According to ML-r²SCAN+rVV10 with HSE06 band edges, P4/nmm LaOF(100) on Pnma SnS(100) has a ΔE_v (LaOF relative to SnS) of -2.62 eV.

According to ML-r²SCAN+rVV10, a film of Mg (0001) on TiSi (001) (remark: this method failed a lab check) has an ideal work of separation of 1.76 J/m².

According to ML-r2SCAN, non-crystalline 55.7ZrO2–26.6Ta2O5–17.7TiO2 (mol%) (remark: a learned potential made the glass) has a dielectric constant κ (static) of 21.8.

At the ML model of a learned potential level, amorphous Si52Y45Sr3 oxynitride with 23% N shows a ρ of 3.97 g/cm^3.

At the ML-r²SCAN+rVV10 level, tetragonal Mg6SnSe4S4 (No. 100) shows a heat of formation of -1.31 eV/atom.

At the ML-r2SCAN level, a-Fe87Ti5Si8 (remark: a learned potential made the glass) shows a formation energy of 0.03 eV/atom.

At the ML-r²SCAN and r²SCAN+rVV10 level, monoclinic BiGaS3 (No. 11) shows an electronic part of the relative permittivity (ε_el) of 7.41.

According to ML-r²SCAN+rVV10 with HSE06 band edges, I vacancy in Fr3AuI6 (Immm) (remark: further charges may be stable) has a (0/+) CTL above the VBM of 0.75 eV.

According to ML-HSE06, Sr4LiBH11 (P21) has a predicted E_g of 0.18 eV.

At the ML-r²SCAN+rVV10 level, bilayer PdBi2S4 (remark: this method failed a lab check) shows a W_sep of 0.400 J/m².

According to ML-r2SCAN, tetragonal Sr2AuRh (No. 123) has a heat of formation of -0.47 eV/atom.

At the ML-r²SCAN with HSE06 band edges level, In-site Si in tetragonal CuMg2InS4 (No. 121) (in the growth that favours it most) (remark: further charges may be stable) shows a defect formation energy at mid-gap of 0.35 eV.